ML-HSE06 + spin-orbit coupling predicts that the junction between GaAs1−xSbx (x = 0.375) and GaAs1−xSbx (x = 0.1875), (001) orientation, at the in-plane lattice constant of GaAs (remark: this method failed a lab check) has a conduction band offset (GaAs0.8125Sb0.1875 relative to GaAs0.625Sb0.375) of -0.1 eV.
ML-r2SCAN+rVV10 gives the (0 1 0) face of Sb2SSe2 (P2_1/c, No. 14) a specific surface energy of 0.2 J/m².